Surrogate-model predictions

Calculations on the N-Fe pair (N_{O}–Fe_{i}) in HfO2 (Pca2_1) with ML-HSE yield a binding energy of the complex for neutral pair from neutral constituents (> 0 is attractive) of 2.3 eV.